Estimates for ideal, clean interfaces

Q: What does surrogate r²SCAN+rVV10 give for the orthorhombic ZrSi(001)/bcc Ta(100) interface?
A: The work of separation is 3.36 J/m^2.

Task: estimate the surrogate r²SCAN+rVV10 result for the rhombohedral B6P(01-12)/orthorhombic CaH2(001) interface.
Answer: work of separation 2.34 J/m^2

Q: What does surrogate r²SCAN+rVV10 give for P3121 Se(10-10) on Immm CsO(011)?
A: The work of separation is 0.4 J/m^2.

Q: What does surrogate r²SCAN+rVV10 give for AgMg(110) on a MgTiO3(10−14) substrate (remark: this method failed a lab check: a work of adhesion's change between two substrates)?
A: The work of separation is 0.82 J/m^2.

Task: estimate the surrogate r²SCAN+rVV10 result for the orthorhombic NiGe(101)/hexagonal Sm(0001) interface.
Answer: work of separation 3.09 J/m^2

Q: What does surrogate r²SCAN+rVV10 give for the tetragonal FeNi(001)/tetragonal CuBSe2(110) interface (remark: this method failed a lab check: work of separation)?
A: The work of separation is 2.19 J/m^2.

Task: estimate the surrogate r²SCAN+rVV10 result for the tetragonal CoPt(100)/cubic ScAl3(100) interface.
Answer: work of separation 4.34 J/m^2

Task: estimate the surrogate r²SCAN+rVV10 result for the cubic MgAg(100)/tetragonal Ta2Si(101) interface.
Answer: work of separation 2.62 J/m^2